Machine-learning estimates, not calculations

At the ML-HSE06 level, Nb occupying one Hf site in the first coordination shell of one Mn atom in an interstitial position in polar orthorhombic HfO2 (remark: shallow levels aren't counted) shows a +2/+1 thermodynamic level (from VBM) of 3.43 eV.
At the ML-predicted HSE06 level, a nearest-neighbor pair of a Na atom at an interstitial site and a Ti_Ga substitution in β-Ga2O3 (remark: shallow levels aren't counted) shows an energy of the +2/+1 transition below the conduction band bottom of 1.05 eV.